Estimates only: a machine-learned model predicted what each named method would give, and no value below is a calculation or measurement. Some random noise has been added.

Here the separation energy per unit area (after relaxation, impurity kept on the side that minimizes the energy) for the RuAl(110)/Al2O3(100) (β-gallia structure) interface with 6.1e14 B atoms per square centimetre (remark: not checked against measurements) is given by ML-predicted r2SCAN as 0.3 J/m².
Our ML-predicted r2SCAN+rVV10 estimate of the relaxed separation work (lower of the values for leaving the impurity on the film or on the substrate) for the Au(111)/CuAl2-type Ta2Si(112) stack with 8.0 atoms/nm² of F between the layers (remark: this method has passed no lab check, and failed one on pairs that react) is 0.3 J/m2.
Our ML-predicted r2SCAN+rVV10 estimate of the work of adhesion (energy per area to part the interface into relaxed surfaces, leaving the impurity where the energy is lower) for Ag(001) in contact with CaF2(111) (fluorite structure) across an interface containing Cl at 0.45 monolayer coverage (remark: this method failed a lab check: a work of adhesion's change between two substrates) is 0.3 J/m².
The ML-predicted r2SCAN+rVV10 result for the interfacial work of separation (both surfaces relaxed, impurity retained by the one that binds it more strongly) of an overlayer of Au(111) on Ti-ended PbTiO3(100) (tetragonal perovskite structure) with a sheet density of 3.1e14 O atoms per cm² at the buried interface (remark: this method failed a lab check: a work of adhesion's change between two substrates) is 1.1 J/m².
For the Na(110)/Sc2O3(110) (bixbyite structure) stack with N at 11.0 atoms per nm² between the layers (remark: this method failed a lab check: a work of adhesion's change between two substrates), the ML-predicted r2SCAN+rVV10 impurity-modified work of separation is about 0.7 J/m².
With ML-predicted r2SCAN, the relaxed separation work (lower of the values for leaving the impurity on the film or on the substrate) for the Pt(111)/rhenium trioxide-type ReO3(110) boundary decorated with 8.2 atoms of Cl per square nanometre (remark: not checked against measurements) is about 0.1 J/m².
Here the relaxed separation work (lower of the values for leaving the impurity on the film or on the substrate) for the W(110)/rock salt-type TiC(001) junction incorporating S at an areal density of 13.1 nm^-2 (remark: this method has passed no lab check, and failed one on pairs that react) is given by ML-predicted r2SCAN+rVV10 as 1.3 J/m2.
The work of separation (relaxed, with the impurity staying on whichever surface gives the lower energy) that ML-predicted r2SCAN+rVV10 assigns to Cu(111) bonded to corundum-type In2O3(0001) with 7.6 atoms/nm² of H in between (remark: this method failed a lab check: a work of adhesion's change between two substrates) is 1.00 J/m2.
Q: What is the ML-predicted r2SCAN+rVV10 relaxed film-substrate work of separation for Co(0001) on TiO2(100) (rutile structure) with 0.13 ML of F trapped beneath the film (remark: this method failed a lab check: a work of adhesion's change between two substrates)? A: 1.2 J/m².
If ML-predicted r2SCAN+rVV10 is used for the Ga(010)/bixbyite-type Y2O3(110) stack with 3/4 ML of B between the layers (remark: this method failed a lab check: a work of adhesion's change between two substrates), the resulting relaxed work of separation is 1.3 J/m2.
Next is Ir(001) on rutile-type RuO2(110) with 6.4e14 Cl atoms per square centimetre where the two meet (remark: not checked against measurements), where ML-predicted r2SCAN puts the interfacial work of separation (both surfaces relaxed, impurity retained by the one that binds it more strongly) at about 0.1 J/m².
The short answer is that the ML-predicted r2SCAN work of separation (relaxed separated slabs minus the joined interface, per unit area, with the impurity on its preferred side) for FeSi-type CoSi(110) covered first with Mn at a dose of 1.3e15 cm^-2 and then with Cu(001) (remark: not checked against measurements) is 3.2 J/m².
The predicted relaxed separation energy per unit area for Y(0001)/rock salt-type MgO(001) with 4.0 atoms/nm² of S between film and substrate (remark: this method failed a lab check: a work of adhesion's change between two substrates), using ML-predicted r2SCAN+rVV10, is 0.4 J/m2.
The relaxed separation work (lower of the values for leaving the impurity on the film or on the substrate) for an interface holding 1.29 ML of Zr between Bi(0001) and BiOCl(001) (matlockite structure) (remark: this method failed a lab check: a work of adhesion's change between two substrates), according to ML-predicted r2SCAN+rVV10, is 0.3 J/m2.
Method: ML-predicted r2SCAN+rVV10; property: relaxed separation work (lower of the values for leaving the impurity on the film or on the substrate); structure: the RuAl(110)-on-NaCl(110) (rock salt structure) interface carrying 13.7 Cr atoms per square nanometre (remark: this method failed a lab check: a work of adhesion's change between two substrates); value: 0.8 J/m2.
Using ML-predicted r2SCAN, we find that the work of separation (relaxed, with the impurity staying on whichever surface gives the lower energy) for Mo(110) on N-ended ε-Fe2N-type Ta2N(11-21) with 11.8 Mn atoms per square nanometre where the two meet (remark: not checked against measurements) is 3.7 J/m².
The work of separation after relaxation that ML-predicted r2SCAN+rVV10 assigns to the W(110)/quartz-type SiO2(0001) interface after the addition of O at 0.64 monolayer coverage (remark: this method failed a lab check: a work of adhesion's change between two substrates) is about 0.5 J/m².
